Properties predicted by machine learning (not calculations):

When a (10-11)-oriented surface of C1 Pd1 Ta2 [P-3m1] is calculated with ML-r2SCAN, the E_surf is 2.2 J m⁻².
We ran ML-r2SCAN on Ca1 Ge3 O4 [P-62c] and found that its κL (avg., isotopically pure, 300 K, r2SCAN-BTE) is 6 W/m·K.
When GaAs₁₋ₓSbₓ (x = 0.5625)/In₀.₈₁₂₅Al₀.₁₈₇₅As₀.₄₃₇₅P₀.₅₆₂₅, strained to InP (001) is calculated with ML-HSE06 + SOC (remark: this method failed a lab check), the conduction band offset Ec(In₀.₈₁₂₅Al₀.₁₈₇₅As₀.₄₃₇₅P₀.₅₆₂₅) − Ec(GaAs₀.₄₃₇₅Sb₀.₅₆₂₅) is -0.1 eV.
When Ga4 La1 Rh2 Ru1 [R-3m] is calculated with ML-r2SCAN, the B0 is 127 GPa.
We ran ML-r²SCAN+rVV10 on H10 O8 Se1 [P-42₁c] and found that its mh* is 23 m0.
When La1 Pt2 [Fd-3m] is calculated with ML-r2SCAN, the formation energy per atom is -1.1 eV per atom.
When RuB2 on Si(111), with segregated Ba is calculated with ML-r²SCAN with HSE06 band edges (remark: this method failed a lab check), the φBn is 0.4 eV.
When Au1 Cs1 Na2 S2 [Pnnm] is calculated with ML-HSE06+D3, the predicted E_gap is 3.3 eV.